Estimates for ideal, clean interfaces

compound  functional  remark  work of separation [J/m²]
hexagonal Co (10-10)/cubic MgAl₂O₄ (100) interface  ML-estimated r2SCAN+rVV10  this method failed a lab check: work of separation  2.03
cubic HoTe (100)/tetragonal Y₂BiO₂ (001) interface  ML-estimated r2SCAN+rVV10  -  1.41
tetragonal V₈N (110)/tetragonal CdSnAs₂ (110) interface  ML-estimated r2SCAN+rVV10  this method failed a lab check: work of separation  2.74
fcc Au (111)/tetragonal Ti₂N (210) interface  ML-estimated r2SCAN+rVV10  -  3.36
R-3m PtCoO2(0001) on P6222 NbSi2(0001)  ML-estimated r2SCAN+rVV10  -  6.35
hexagonal Ta₂AlC (0001)/cubic NaCl (110) interface  ML-estimated r2SCAN+rVV10  this method failed a lab check: work of separation  0.71
monoclinic Ba₃As₁₄ (010)/half-Heusler VFeSb (110) interface  ML-estimated r2SCAN+rVV10  -  1.92
Fm-3m Ar(110) on Cmc21 BaZnF4(010)  ML-estimated r2SCAN+rVV10  -  0.12
B2 YAg (111)/hcp Os (0001) interface  ML-estimated r2SCAN+rVV10  -  3.44
orthorhombic ScSi (010)/orthorhombic ZrGeTe₄ (010) interface  ML-estimated r2SCAN+rVV10  this method failed a lab check: work of separation  1.04
B2 ErMg (100)/orthorhombic ScSi (111) interface  ML-estimated r2SCAN+rVV10  -  2.3
tetragonal Zr₂Si (101)/monoclinic LuTaO₄ (010) interface  ML-estimated r2SCAN+rVV10  this method failed a lab check: work of separation  1.32
cubic BaMoO₃ (111)/orthorhombic Pd₃B (010) interface  ML-estimated r2SCAN+rVV10  -  3.19
monoclinic Pd₇Se₂ (100)/L12 ScRh₃ (111) interface  ML-estimated r2SCAN+rVV10  -  3.16
L21 Co₂FeAl (110)/hexagonal Tc (10-11) interface  ML-estimated r2SCAN+rVV10  -  5.21
Fd-3m SrPd2(100) on P-6m2 WC(10-10)  ML-estimated r2SCAN+rVV10  -  3
pyrochlore Bi₂Ru₂O₇ (100)/cubic MgS (100) interface  ML-estimated r2SCAN+rVV10  this method failed a lab check: work of separation  1.01
Pnma NiSi(111) on Imma Zn2SnO4(001) [spinel (100)]  ML-estimated r2SCAN+rVV10  this method failed a lab check: work of separation  1.98
rhombohedral CaCN₂ (01-12)/rhombohedral NdAlO₃ (10-14) interface  ML-estimated r2SCAN+rVV10  -  1.16
hexagonal Ho (10-10)/CsCl-type LiTl (110) interface  ML-estimated r2SCAN+rVV10  -  1.75
tetragonal InBi (001)/hexagonal C (0001) interface  ML-estimated r2SCAN+rVV10  -  0.3
Ir (001)/VC (001) interface  ML-estimated r2SCAN+rVV10  this method has passed no lab check, and failed one on pairs that react  3.83
P63/mmc Ti3Al(0001) on Fm-3m Th(100)  ML-estimated r2SCAN+rVV10  -  2.84
Sn(100) on O-ended PdCoO2(0001) (delafossite structure)  ML-estimated r2SCAN+rVV10  this method has passed no lab check, and failed one on pairs that react  2.57